Estimates, from a fitted model

Columns: ML-estimated lattice constant a [ångströms]; ML-estimated Debye temperature θ_D [K]; ML-estimated thermal conductivity [W m⁻¹ K⁻¹]; ML-estimated volume modulus [GPa]
YbRhO5 (space group P4/mmm), 5.94 316 3.8 96
As12P4PdS12Cl (space group P31c), 11.7 187 1.3 14.1
CaAl2GeH4O8 (space group I41/a), 6.9 626 2.5 100
AgCa2GaSe4 (space group I-42m), 7.9 192 0.8 44.6
Ba3Ta2Zn0.3Cd0.7O9 (space group P-3m1), 5.81 350 2.0 139
Ta0.9W0.1 (space group Im-3m), 7.3 266 45 206
TiTl3 (space group I4/mmm), 4.91 144 16 58
BiGeAs3 (space group R-3), 6.5 213 1.6 48.0
CeMnCl3 (space group I4mm), 6.8 227 1.1 38.0
LiAl0.77Co0.23O2 (space group R-3m), 3.49 775 5.2 143
SmPPt3 (space group Pm-3m), 5.34 216 9 159
La3BiWO9 (space group P63), 7.7 324 1.2 111
K2Ho4O7 (space group I41cd), 7.8 364 2.2 98
Zn4TeO7 (space group F-43m), 7.9 420 4.3 156
AlTbSeBr4 (space group I-4), 11.0 143 0.63 17.2
Ca4Br6O (space group P63mc), 9.1 207 1.0 29.5
TbTl3Au (space group I4mm), 5.51 139 18 62
Zr2Ni8.16Fe3.84P7 (space group P-6), 9.0 430 3.2 187
LaV2Fe10 (space group I4/mmm), 8.7 362 8 124
AlInPbO4 (space group R-3m), 6.6 334 2.8 108
NaZnFeF6 (space group P42/mnm), 6.08 395 2.9 59
Nb5Sn2B (space group I4/mcm), 8.2 363 17 176
La3Ge13Rh4 (space group Pm-3n), 7.5 304 11 110
Sr3Sb2S8 (space group R-3c), 9.0 240 1.1 35.3